Estimated by a model fitted to DFT

When the orthorhombic IrSi(101)/tetragonal BaNb$_{4}$O$_{6}$(100) interface is calculated with ML-predicted r2SCAN+rVV10, the ideal work of separation (W$_{sep}$) is 2.71 J/m^2. We ran ML-predicted r2SCAN+rVV10 on the cubic Al(110)/tetragonal NbP(101) interface and found that its ideal work of separation (W$_{sep}$) is 2.38 J/m^2. When P63/mmc Nb4AlC3(0001) on P4/mbm YB4(100) is calculated with ML-predicted r2SCAN+rVV10, the ideal work of separation (W$_{sep}$) is 3.02 J/m^2. When I4/mmm VNi3(101) on Fd-3m ZrMo2(110) is calculated with ML-predicted r2SCAN+rVV10, the ideal work of separation (W$_{sep}$) is 5.34 J/m^2. We ran ML-predicted r2SCAN+rVV10 on the tetragonal MnPt(001)/tetragonal Mn$_{2}$Au(001) interface and found that its ideal work of separation (W$_{sep}$) is 3.19 J/m^2. We ran ML-predicted r2SCAN+rVV10 on the cubic LaCd(111)/orthorhombic CrB$_{4}$(001) interface and found that its ideal work of separation (W$_{sep}$) is 3 J/m^2. When Al(001) bonded to rock salt-structured ZrC(001) is calculated with ML-predicted r2SCAN+rVV10 (remark: this method has passed no lab check, and failed one on pairs that react), the separation work is 2.21 J/m^2. We ran ML-predicted r2SCAN+rVV10 on Zn(0001) bonded to rutile-structured IrO$_{2}$(100) (remark: this method has passed no lab check, and failed one on pairs that react) and found that its separation work is 2.51 J/m^2. When the orthorhombic NiGe(101)/hexagonal MoP(10-10) interface is calculated with ML-predicted r2SCAN+rVV10, the ideal work of separation (W$_{sep}$) is 2.46 J/m^2. We ran ML-predicted r2SCAN+rVV10 on the cubic SiGe(110)/rhombohedral CuInO$_{2}$(11-20) interface and found that its ideal work of separation (W$_{sep}$) is 2.08 J/m^2. We ran ML-predicted r2SCAN+rVV10 on the tetragonal Gd$_{2}$BiO$_{2}$(001)/trigonal Sc$_{2}$C(0001) interface and found that its ideal work of separation (W$_{sep}$) is 2.7 J/m^2. When Pm-3m TiTc(111) on P6/mmm YGa2(0001) is calculated with ML-predicted r2SCAN+rVV10, the ideal work of separation (W$_{sep}$) is 4.65 J/m^2. When the tetragonal MnIr(110)/cubic SrTiO$_{3}$(110) interface is calculated with ML-predicted r2SCAN+rVV10 (remark: this method failed a lab check: work of separation), the ideal work of separation (W$_{sep}$) is 1.52 J/m^2. We ran ML-predicted r2SCAN+rVV10 on the cubic VRh$_{3}$(110)/rhombohedral La$_{4}$Ti$_{3}$O$_{12}$(10-14) interface (remark: this method failed a lab check: work of separation) and found that its ideal work of separation (W$_{sep}$) is 1.84 J/m^2. We ran ML-predicted r2SCAN+rVV10 on the cubic CoCr$_{2}$O$_{4}$(111)/orthorhombic FeAs$_{2}$(010) interface and found that its ideal work of separation (W$_{sep}$) is 1.16 J/m^2. We ran ML-predicted r2SCAN+rVV10 on the cubic RbGeI$_{3}$(100)/tetragonal AcOCl(001) interface and found that its ideal work of separation (W$_{sep}$) is 0.28 J/m^2. When the orthorhombic Nb$_{2}$B$_{3}$(010)/cubic MnO(100) interface is calculated with ML-predicted r2SCAN+rVV10 (remark: this method failed a lab check: work of separation), the ideal work of separation (W$_{sep}$) is 2.83 J/m^2. When the cubic LiGa(100)/tetragonal ZnIn$_{2}$Te$_{4}$(001) interface is calculated with ML-predicted r2SCAN+rVV10 (remark: this method failed a lab check: work of separation), the ideal work of separation (W$_{sep}$) is 1.21 J/m^2. We ran ML-predicted r2SCAN+rVV10 on the rhombohedral NiS(10-11)/trigonal SiTe$_{2}$(01-11) interface and found that its ideal work of separation (W$_{sep}$) is 0.58 J/m^2. We ran ML-predicted r2SCAN+rVV10 on the orthorhombic BaPd(111)/tetragonal YB$_{4}$(110) interface and found that its ideal work of separation (W$_{sep}$) is 2.94 J/m^2. When the orthorhombic Pt$_{3}$Ge$_{2}$(101)/hexagonal MgTe(10-10) interface is calculated with ML-predicted r2SCAN+rVV10 (remark: this method failed a lab check: work of separation), the ideal work of separation (W$_{sep}$) is 0.95 J/m^2. We ran ML-predicted r2SCAN+rVV10 on the orthorhombic ZrSi$_{2}$(010)/cubic GaAs(100) interface (remark: this method failed a lab check: work of separation) and found that its ideal work of separation (W$_{sep}$) is 2.47 J/m^2. We ran ML-predicted r2SCAN+rVV10 on Al(001) on Ti-ended Ti2SnC(0001) (211 MAX structure) (remark: this method has passed no lab check, and failed one on pairs that react) and found that its separation work is 3.99 J/m^2. When the hexagonal Ta$_{2}$AlC(0001)/tetragonal Ni$_{2}$B(101) interface is calculated with ML-predicted r2SCAN+rVV10, the ideal work of separation (W$_{sep}$) is 5.37 J/m^2. We ran ML-predicted r2SCAN+rVV10 on the rhombohedral As(0001)/tetragonal La$_{2}$Pd$_{2}$O$_{5}$(100) interface (remark: this method failed a lab check: work of separation) and found that its ideal work of separation (W$_{sep}$) is 0.63 J/m^2. When the monoclinic MoO$_{2}$(10-1)/trigonal GaPO$_{4}$(10-10) interface is calculated with ML-predicted r2SCAN+rVV10 (remark: this method failed a lab check: work of separation), the ideal work of separation (W$_{sep}$) is 1.15 J/m^2. We ran ML-predicted r2SCAN+rVV10 on C2/m Nb2Se(001) on Fm-3m NdSe(100) and found that its ideal work of separation (W$_{sep}$) is 1.14 J/m^2. When I4/mmm MoSi2(110) on P63/mmc Ti2AlN(0001) is calculated with ML-predicted r2SCAN+rVV10, the ideal work of separation (W$_{sep}$) is 5.02 J/m^2. We ran ML-predicted r2SCAN+rVV10 on the rhombohedral Ti$_{8}$C$_{5}$(01-12)/orthorhombic Cu$_{2}$SnTe$_{3}$(010) interface and found that its ideal work of separation (W$_{sep}$) is 1.7 J/m^2. We ran ML-predicted r2SCAN+rVV10 on the tetragonal SrAu$_{2}$O$_{4}$(112)/hexagonal CdS(10-10) interface and found that its ideal work of separation (W$_{sep}$) is 1.09 J/m^2. When the tetragonal Ba$_{3}$In$_{2}$O$_{6}$(001)/tetragonal Cu$_{2}$ZnSiTe$_{4}$(001) interface is calculated with ML-predicted r2SCAN+rVV10, the ideal work of separation (W$_{sep}$) is 0.75 J/m^2. We ran ML-predicted r2SCAN+rVV10 on Fm-3m Yb(111) on P63/mmc Hf2S(10-12) and found that its ideal work of separation (W$_{sep}$) is 2.08 J/m^2.